{"compound": "hexagonal BaNiO₃(101̄0) with a C15 YPt₂(111) overlayer", "method": "ML-r2SCAN+rVV10 with HSE06 band edges", "remark": "this method failed a lab check", "n-type Schottky barrier [eV]": 0.54}
{"compound": "monoclinic CsLuP₂Se₇", "space_group": "#5", "method": "ML-r2SCAN", "remark": "without LO-TO splitting", "highest optical phonon frequency at Γ [1/cm]": 464}
{"compound": "TiN(001) in contact with ReO₃(110)", "method": "ML-r2SCAN+rVV10", "remark": "this method failed a lab check", "work of separation [J/m^2]": 1.77}
{"compound": "cubic Cd₂InO₆Sb", "space_group": "#225", "system": "nitrogen-on-oxygen substitution", "method": "ML-r2SCAN with HSE06 band edges", "remark": "further charges may be stable", "(+1/0) CTL above the VBM [eV]": 1.18}